Machine-learning estimates for real and hypothetical materials (not first-principles results):

At the ML-r2SCAN level, InLa3O8Zr [#227] (at T = 300 K) shows a κ_lat without phonon-isotope scattering of 4.9 W/(m·K). At the ML-r2SCAN+U level, CrO3Y [#62] (at T = 300 K) shows a κ_lat without phonon-isotope scattering of 9.7 W/(m·K). According to ML-r2SCAN, Br2Cu2Ra2Se6Te [#14] (at T = 300 K) has a κ_lat without phonon-isotope scattering of 0.47 W/(m·K). At the ML-r2SCAN+U level, MnO6Sr2W [#148] (at T = 300 K) shows a κ_lat without phonon-isotope scattering of 1.86 W/(m·K). At the ML-r2SCAN+rVV10 level, NaScGeS4 [C2/m] shows an isotopically pure average lattice thermal conductivity at room temperature (r2SCAN, BTE) of 1.37 W/(m·K). At the ML-r2SCAN+rVV10 level, Ba3Se4Sr4Te5Zn2 [#139] (temperature: 300) shows an isotopically pure average lattice thermal conductivity at room temperature (r2SCAN, BTE) of 1.33 W/(m·K). At the ML-r2SCAN level, Ba4Fe6O12(SeO4) [I-43m] (at 300 K) shows a κ_lat without phonon-isotope scattering of 1.16 W/(m·K). According to ML-r2SCAN, CuNd2O14Se2Te2 [#2] (at T = 300 K) has a κ_lat without phonon-isotope scattering of 1.79 W/(m·K).